Estimated by a model fitted to DFT

Cs₂HgO₂(001)/lutetium orthovanadate (110) interface by ML-predicted r2SCAN+rVV10 -> work per unit area to separate the interface into two free surfaces 0.38 J/m²
cesium(110)/PdCoO₂(011̄2) interface by ML-predicted r2SCAN+rVV10 -> work per unit area to separate the interface into two free surfaces 1.12 J/m²